Calculated results with some random noise added

β-Ga2O3, Fe atom occupying a Ga site by approximate HSE06 → ε(0/-1) measured down from the conduction band edge -0.49 eV
4H-SiC (space group P63mc), P_Si-P_Si pair by approximate HSE06 → transition level above valence band (+1/0) 2.74 eV
rhombohedral LiTaO3, interstitial Ga atoms with charge +3 by approximate r2SCAN → rate-limiting migration barrier (within the (0 0 1) plane) 2.22 eV
Hf0.5Zr0.5O2 in hafnia's polar orthorhombic form, with Hf and Zr in alternate (001) planes, Al on Zr's site next to Y on Hf's site by approximate HSE06 → 0/-2 charge-state transition energy above the VBM 1.83 eV
α-Al2O3 (space group R-3c), nearest-neighbor pair of an O interstitial and a H_i interstitial by approximate HSE06 → binding energy of the complex formed via H_i(+1) + O_i(+1) → H_i–O_i(+2) -0.17 eV
c-Si, Na interstitial and substitutional C on the Si site on neighbouring sites by approximate HSE06 (remark: the host may rearrange around C_Si–Na_i(0)) → neutral binding energy 0 eV
wurtzite GaN (space group P63mc), phosphorus on the nitrogen site next to a fluorine interstitial by approximate HSE06 (remark: F_i can rearrange into a lower defect) → binding energy (positive if they attract) (P_N(0) + F_i(-1) → P_N–F_i(-1)) 0.16 eV
o-HfO2 (space group Pca21), Al-on-Hf substitution next to substitutional Ti on the Hf site by approximate HSE06 → ε(-2/-3) referenced to the valence band edge 5.08 eV
bixbyite In2O3 (space group Ia-3), complex of N in place of one O atom and a F atom at an interstitial site by approximate HSE06 (remark: N_O–F_i(+4) can rearrange into a lower defect; N_O–F_i(+4) may not be converged; N_O–F_i can rearrange into a lower defect; F_i can rearrange into a lower defect) → binding energy for N_O(+4) + F_i(0) → N_O–F_i(+4) 1.37 eV
crystalline InGaZnO4, with Ga and Zn ordered in rows, one W atom in place of a host In atom paired with Li at a site normally held by Zn at nearest-neighbour distance by approximate HSE06 → fixed-charge binding energy for Li_Zn(-1) + W_In(+2) → Li_Zn–W_In(+1) 0.59 eV
2H-WS2 (space group P63/mmc), Mo on W's site next to interstitial H by approximate HSE06 → (0/-1) level measured from the valence band maximum 0.71 eV
monoclinic ZrO2, nearest-neighbour configuration of the Cl_O substitutional defect and Nb on the Zr sublattice by approximate HSE06 → binding energy (positive if they attract) (Fermi level at the conduction band's bottom) 0.52 eV
zinc-blende GaAs (space group F-43m), B_Ga-Ga_As pair by approximate HSE06 (remark: B_Ga–Ga_As can rearrange into a lower defect) → +1/0 charge-state transition energy above the VBM 0.24 eV
TiO2, interstitially diffusing Sb in charge state +5, anatase by approximate HSE06 (remark: In r2SCAN a form with the displaced host atom further from the guest, or the host further rearranged, lies up to 0.4 eV below the lowest compact form) → long-range migration barrier (in all three dimensions) 2.28 eV
bixbyite Sc2O3, Si on Sc's site next to interstitial H by approximate HSE06 → transition level above valence band (+2/0) 3.71 eV
diamond-cubic Ge, Sb_Ge substitutional defect directly beside In on the Ge sublattice by approximate HSE06 → neutral complex dissociation energy 1.27 eV